crystal	symmetry	method	shear modulus [GPa]
Hf$_2$SbSe$_6$	C2/m, #12	ML-r²SCAN+rVV10	17.4
Y$_3$V$_3$GaFe$_3$Rh	Amm2, #38	ML-DFT (r2SCAN)	46.9